Surrogate-model predictions for possibly hypothetical materials.

ML-r2SCAN+rVV10 with HSE06 band edges gives CuAu (101) bonded to LaPO4 (010) a Schottky barrier to the conduction band of 3.97 eV.